At the ML-r2SCAN level, orthorhombic Li2 Na1 O4 Sb1 (Pmn2$_1$) shows a static permittivity of 5.97.
According to ML-r2SCAN, monoclinic magnesium zinc sulfide Mg$_2$ZnS$_3$ (Cc) has a static permittivity of 7.0.
At the ML-r²SCANh level, orthorhombic Co3 Ge2 Mg1 O11 Sn3 (Cmc2$_1$) shows a static permittivity of 11.5.
At the ML-r²SCANh level, orthorhombic Cu2 Hg1 S3 Se1 Te1 (Pmn2$_1$) shows a static permittivity of 14.4.
According to ML-r²SCAN and r²SCAN+rVV10, cubic sodium thioarsenate (I$\bar{4}$3m) has a static permittivity of 11.1.
At the ML-r²SCAN+U level, monoclinic nickel titanium molybdenum oxide NiTiMoO$_6$ (P2$_1$/c) shows a static permittivity of 27.3.
At the ML-r2SCAN level, BaCa2Y6O12 (P2/c) shows a static permittivity of 19.3.
According to ML-r²SCAN+U and HSE06, monoclinic manganese carbonate (P2/c) has a static permittivity of 8.7.
At the ML-r2SCAN level, monoclinic H2 O4 Sc1 Sm1 (P2$_1$/c) shows a static permittivity of 15.9.
At the ML-r2SCAN level, Al4In4TeO15 (P-3c1) shows a static permittivity of 11.8.
According to ML-HSEsol, orthorhombic ordered CdTe$_{0.75}$S$_{0.25}$ (Pmn2$_1$) has a static permittivity of 9.7.
According to ML-r²SCAN and r²SCAN+rVV10, monoclinic Cu1 La1 Se1 Te1 (P2$_1$/c) has a static permittivity of 20.5.
According to ML-r2SCAN, cubic As6 Be4 Ge5 Po1 (F$\bar{4}$3m) has a static permittivity of 13.1.
According to ML-r²SCAN+U+rVV10 and HSE06, trigonal cobalt(II) fluorosulfate (P$\bar{3}$) has a static permittivity of 4.20.
According to ML-r²SCAN and r²SCAN+rVV10, monoclinic strontium calcium selenide Sr$_5$CaSe$_6$ (C2/m) has a static permittivity of 10.5.
At the ML-r²SCAN+U and HSE06 level, orthorhombic strontium barium oxide SrBa$_2$O$_4$ (Pmm2) shows a static permittivity of 19.0.
At the ML-r2SCAN level, tetragonal K6 O16 Ru1 Sb1 (I$\bar{4}$2m) shows a static permittivity of 7.7.
At the ML-r²SCAN and r²SCAN+rVV10 level, orthorhombic sodium fluoride (Cmcm) shows a static permittivity of 5.73.
According to ML-r²SCAN+U and HSE06, Y2MgO4 (Fd-3m) has a static permittivity of 12.9.
At the ML-r2SCAN level, tetragonal silver protactinium sulfide Ag$_3$PaS$_4$ (I$\bar{4}$2m) shows a static permittivity of 13.7.
According to ML-r2SCAN, triclinic strontium yttrium fluoride SrY$_5$F$_{17}$ (P1) has a static permittivity of 10.7.
According to ML-r²SCAN and r²SCAN+rVV10, AgCd2InS4 (I-42m) has a static permittivity of 9.0.
According to ML-r2SCAN, triclinic Cu3 O4 (P$\bar{1}$) has a static permittivity of 15.3.
At the ML-r2SCAN level, trigonal Ag6 Br1 F3 Mo2 O7 (P3m1) shows a static permittivity of 11.0.
According to ML-r2SCAN, tetragonal Al2 Cu2 K1 Li1 O7 (P4) has a static permittivity of 9.1.
According to ML-r2SCAN, hexagonal Ba4 Li1 O12 Ru1 Ti3 (P6$_3$/mmc) has a static permittivity of 32.7.
According to ML-r²SCAN+U and HSE06, triclinic Cr1 H2 Mg1 O10 P2 V1 (P$\bar{1}$) has a static permittivity of 7.6.
According to ML-r2SCAN, Sr2TiO4 (I4/mmm) has a static permittivity of 65.4.
According to ML-HSEsol, Li2Ti3Pd2TaIn3 (I-4m2) has a static permittivity of 31.0.
At the ML-r2SCAN level, La8Al3InN12 (C2/c) shows a static permittivity of 44.0.
According to ML-r²SCANh, monoclinic barium aluminum arsenide Ba$_3$Al$_2$As$_4$ (C2/c) has a static permittivity of 17.3.
At the ML-r2SCAN level, Ag3SbS3 (R-3m) shows a static permittivity of 24.9.